Surrogate-model predictions

At the ML-r²SCAN+rVV10 level, a film of P6/mmm AlB2 (10-12) on I-42d AgGaTe2 (110) (remark: this method failed a lab check: work of separation) shows a work of interfacial separation of 0.97 J/m2.
At the ML-r²SCAN+rVV10 level, In (101)/diamond-type C (111) (remark: this method failed its lab check) shows a work of separation (WoS) of 0.55 J/m2.
According to ML-r²SCAN+rVV10, a film of Fm-3m NaF (100) on Pmc2_1 ScAlN2 (010) [wurtzite (10-10)] has a work of interfacial separation of 1.09 J/m2.
At the ML-r²SCAN+rVV10 level, a film of C2/m TiO (201) on P-6m2 MoP (10-11) shows a work of interfacial separation of 2.84 J/m2.
At the ML-r²SCAN+rVV10 level, a film of C2/m CuAl (10-1) on Pbam Ru5Si3 (100) shows a work of interfacial separation of 4.54 J/m2.
At the ML-r²SCAN+rVV10 level, a film of I4/mcm Nb5Ge3 (110) on F-43m ZnTe (110) (remark: this method failed a lab check: work of separation) shows a work of interfacial separation of 1.82 J/m2.
At the ML-r²SCAN+rVV10 level, a film of I4/mcm Zr2Ni (101) on Cmcm TaB (001) shows a work of interfacial separation of 4.77 J/m2.
According to ML-r²SCAN+rVV10, a film of Pm-3m ThRh3 (100) on Fm-3m LaSb (100) has a work of interfacial separation of 3.06 J/m2.